- SeP2S6 (#5): ML-r2SCAN with spin–orbit coupling r2SCAN band gap with spin-orbit coupling 1.70 eV
- C12H12BrCuN4O4S4 (#2): ML-r2SCAN with spin–orbit coupling r2SCAN band gap with spin-orbit coupling 1.76 eV